Estimates, from a fitted model

For each compound: ML-estimated Debye temperature θ_D [K]; ML-estimated thermal conductivity [W/(m K)]; ML-estimated heat of formation [eV/atom]
Mn2.392V0.208Ga is 415 9.1 -0.20
YPdGe is 302 13.3 -1.03
AlGdPt is 227 13.1 -1.12
ZnHg3N is 117 5.7 0.23
Sr2MgSb2 is 226 1.15 -1.03
Co7Ru3 is 468 47.3 0.06
Rb5SiP3 is 167 0.84 -0.56
Mn0.42Ni4Sb7.8Sn4.2 is 243 15.8 -0.21
CdCo2As2 is 275 14.8 -0.21
EuZn2N2 (P-3m1, no. 164) is 415 7.0 -0.67
Sr2Si3N is 381 5.7 -0.60
SrHf4Sb12 is 242 6.1 -0.54
GdB2 (Fd-3m, no. 227) is 559 28.8 -0.65
Rh0.8As0.2 (Fm-3m, no. 225) is 319 15.2 -0.21
Fe3P0.97As0.03 is 405 6.0 -0.35
BaSrCd2Sn2 is 198 1.13 -0.55
Nb0.6Ru1.4 (P4/mmm, no. 123) is 391 29.7 -0.16
BaMgAg (P6_3/mmc, no. 194) is 167 16.6 -0.20
Li2Si5 is 532 7.5 -0.08
BNb4Se8 is 251 1.50 -0.96
LaCr2Si2O is 429 3.45 -1.15
ErMg3C2 is 513 10.3 -0.26
RbSi3Pd is 330 21.4 -0.25
Ta3Fe3Ru7Pt3 is 354 17.6 -0.35